Provenance: each value below was estimated by a machine-learned model emulating the named method, and none was calculated or measured. Some random noise has been added.

We report the estimated r2SCAN+rVV10 relaxed interfacial work of separation for the rhenium(0001)/lanthanum oxyorthosilicate ($\bar{1}$01) junction incorporating 4.1 atoms/nm² of carbon (remark: this method failed a lab check: a work of adhesion's change between two substrates) as about 1.2 J/m².
If estimated r2SCAN+rVV10 is used for the tungsten(110)/yttrium orthoaluminate (010) boundary decorated with 2.7 sulfur atoms per square nanometre (remark: this method failed a lab check: a work of adhesion's change between two substrates), the resulting work of adhesion (energy per area to part the interface into relaxed surfaces, leaving the impurity where the energy is lower) is 2.3 J/m².
In this work, the relaxed separation energy per unit area for B-terminated rhenium diboride (0001) coated with platinum(111), with 9.8 atoms/nm² of silicon at the boundary (remark: not checked against measurements) at the estimated DFT-r2SCAN level is about 1.9 J/m².
When AgMg(110) on baddeleyite-type zirconia(111) with an amount of chromium equivalent to 1/4 ML where the two meet (remark: this method failed a lab check: a work of adhesion's change between two substrates) is treated with estimated r2SCAN+rVV10, the relaxed separation work is 1.0 J/m².
With estimated DFT-r2SCAN, the relaxed separation energy per unit area for nickel(111) on vanadium nitride (110) with 8.4 atoms of carbon per square nanometre between them (remark: not checked against measurements) is 3.2 J/m².
As for an overlayer of thallium(0001) on rock salt-type tantalum nitride (110) with an amount of sulfur equivalent to 1/2 ML at the buried interface (remark: not checked against measurements), the interfacial work of separation with estimated DFT-r2SCAN comes out at 0.7 J/m².
Applied to the niobium(110)-on-hafnium disilicide (111) interface carrying hydrogen at 0.80 monolayer coverage (remark: this method has passed no lab check, and failed one on pairs that react), estimated r2SCAN+rVV10 gives the work of separation after relaxation as 2.83 J/m².
The film-substrate work of separation (including relaxation, with the impurity remaining on the surface where it is more stable) obtained with estimated r2SCAN+rVV10 for an interface holding 1.4e15 atoms/cm² of carbon between aluminum(111) and tantalum disilicide (11$\bar{2}$1) (remark: this method has passed no lab check, and failed one on pairs that react) is 1.9 J/m².
The estimated r2SCAN+rVV10 value of the relaxed film-substrate work of separation for the interface between indium(101) and scandium diboride (10$\bar{1}$1) containing an amount of oxygen equivalent to 0.56 ML (remark: this method has passed no lab check, and failed one on pairs that react) is 1.1 J/m².
The estimated DFT-r2SCAN number for the relaxed work of separation (cost per unit area of detaching the film, with the impurity on the more favourable face) of the titanium aluminide (101)/Ti-terminated pentatitanium trisilicide (10$\bar{1}$1) junction incorporating an amount of fluorine equivalent to 3/4 ML (remark: not checked against measurements) is 1.0 J/m².
For palladium(001)/calcium oxide (001) with phosphorus at a dose of 7.0e14 cm^-2 between film and substrate (remark: not checked against measurements), the interfacial work of separation (both surfaces relaxed, impurity retained by the one that binds it more strongly) expected from estimated DFT-r2SCAN is about 0.2 J/m².
The estimated r2SCAN+rVV10 number for the interfacial work of separation (both surfaces relaxed, impurity retained by the one that binds it more strongly) of aluminum fluoride (01$\bar{1}$2) covered first with an amount of phosphorus equivalent to 0.15 ML and then with platinum(111) (remark: this method failed a lab check: a work of adhesion's change between two substrates) is 0.49 J/m².
Next is barium tungstate (001) covered first with oxygen at a coverage of 2/3 ML and then with cadmium(0001) (remark: not checked against measurements), where estimated DFT-r2SCAN puts the relaxed separation work at 0.7 J/m².
The value we adopt for the estimated DFT-r2SCAN relaxed work of separation of the interface between chromium(110) and nickel germanide (011) containing boron at a dose of 9.8e14 cm^-2 (remark: not checked against measurements) is about 3.00 J/m².
As for the iridium(001)/tantalum(V) nitride (011) interface with oxygen at an areal density of 5.3 nm^-2 (remark: not checked against measurements), the impurity-modified work of separation with estimated DFT-r2SCAN comes out at 1.45 J/m².
